Machine-learning estimates for possibly hypothetical materials.

With ML-r2SCAN+rVV10, we obtain for melt-quenched amorphous Ge20Sb36Se44 (remark: a learned potential made the glass) an average CN of 3.